At the ML-r2SCAN meta-GGA level, Ir3Cu5 (Cmmm) shows a universal anisotropy index of 1.41.